Neural-network predictions for real and hypothetical materials (not calculations):

amorphous S0.65Ga0.22As0.13 | ML-r2SCAN+rVV10 (remark: a learned potential made the glass) | density 3.06 g/cm³
F-43m InSb(110) on P6/mmm LaGa2(10-12) | ML-r2SCAN+rVV10 (remark: this method failed a lab check) | work of separation 1.51 J/m²